Estimates for ideal, clean interfaces

[ML-predicted r2SCAN+rVV10] film of ScPt(110) (Pm-3m) on BaMgF4(010) (Cmc21) (remark: this method failed a lab check: work of separation): W_sep = 0.64 J m⁻²
[ML-predicted r2SCAN+rVV10] Pb(111) on top of wolframite-type MgWO4(010) (remark: this method failed a lab check: a work of adhesion's change between two substrates): W_sep = 0.39 J m⁻²
[ML-predicted r2SCAN+rVV10] film of CuI(100) (F-43m) on LuNiSb(110) (F-43m): W_sep = 1.04 J m⁻²
[ML-predicted r2SCAN+rVV10] film of LaGa2(0001) (P6/mmm) on Nb5Te4(110) (I4/m): W_sep = 1.51 J m⁻²